rhombohedral InNaCl6 (R-3m, no. 166); ML-r2SCAN+rVV10 shifted to the HSE06 gap; E_onset (direct absorption, α = 1/μm): 3.78 eV
monoclinic C10H8SnBi2N2 (C2/c, no. 15); ML-r2SCAN+rVV10 shifted to the HSE06 gap; E_onset (direct absorption, α = 1/μm): 2.38 eV
triclinic Li2BiIn(P2O7)2 (P1, no. 1); ML-r2SCAN+U shifted to the HSE06 gap; E_onset (direct absorption, α = 1/μm): 5.82 eV
monoclinic O12H14BiBr5N2 (P21/c, no. 14); ML-r2SCAN+rVV10 shifted to the HSE06 gap; E_onset (direct absorption, α = 1/μm): 4.14 eV
orthorhombic Sr2FeCrO5 (Imma, no. 74); ML-r2SCAN+U shifted to the HSE06 gap; E_onset (direct absorption, α = 1/μm): 3.37 eV
monoclinic ZnCl5 (C2/c, no. 15); ML-r2SCAN+rVV10 shifted to the HSE06 gap; E_onset (direct absorption, α = 1/μm): 3.27 eV
NaSCN·2H2O (C2/c); ML-r2SCAN+rVV10 shifted to the HSE06 gap; E_onset (direct absorption, α = 1/μm): 5.68 eV
monoclinic PrC2F11 (P2, no. 3); ML-r2SCAN shifted to the HSE06 gap; E_onset (direct absorption, α = 1/μm): 9.46 eV